Estimated by a model fitted to DFT

Calculations on P-6m2 WN(0001) on P-3m1 HfS2(0001) with ML-r2SCAN+rVV10 (remark: this method failed a lab check: work of separation) yield a work per unit area to separate the interface into two free surfaces of 1.5 J m-2. With ML-r2SCAN+rVV10, we obtain for the monoclinic Sr2Ru3O10(10-1)/tetragonal CuAlS2(101) interface (remark: this method failed a lab check: work of separation) a work per unit area to separate the interface into two free surfaces of 1.5 J m-2.